Surrogate-model predictions

{"compound": "zinc-blende InP", "system": "interstitial C atom with the Be_In substitutional defect as its nearest neighbour", "method": "ML-predicted HSE06", "binding energy (positive if they attract) (Be_In(-1) + C_i(0) → Be_In–C_i(-1)) [eV]": 0.83}
{"compound": "rock-salt MgO", "system": "titanium atom occupying a magnesium site beside substitutional carbon on the oxygen sublattice", "method": "surrogate HSE06", "pair binding energy for a Fermi level at the valence band's top [eV]": -4.43}
{"compound": "hafnon, HfSiO4", "system": "Re_Hf-V_Hf pair", "method": "surrogate HSE06", "energy gain upon Re_Hf(-1) + v_Hf(-4) → Re_Hf–v_Hf(-5) [eV]": -1.03}
{"compound": "monoclinic HfO2", "system": "1NN complex of interstitial Ni with an interstitial O atom", "method": "ML-estimated HSE06", "binding energy (positive if they attract) (between neutral defects) [eV]": 2.23}
{"compound": "bixbyite Sc2O3", "system": "first-neighbour pair formed by substitutional Mn on the Sc site and the V_Sc defect", "method": "estimated HSE06", "pair binding energy (Mn_Sc(0) + v_Sc(-1) → Mn_Sc–v_Sc(-1)) [eV]": 1.38}
{"compound": "tetragonal SrTiO3", "system": "Si replacing a Ti atom next to a Fe interstitial", "method": "ML-predicted HSE06", "binding energy of the 0 complex [eV]": 0.12}
{"compound": "α-quartz SiO2", "space_group": "P3221", "system": "Li interstitial beside Al substituting for Si", "method": "ML-HSE06", "defect-pair binding energy for Al_Si(0) + Li_i(+1) → Al_Si–Li_i(+1) [eV]": 0.27}
{"compound": "4H-SiC", "system": "oxygen atom occupying a silicon site beside fluorine substituting for carbon", "method": "ML-predicted HSE06", "defect-pair binding energy for F_C(0) + O_Si(0) → F_C–O_Si(0) [eV]": 3.73}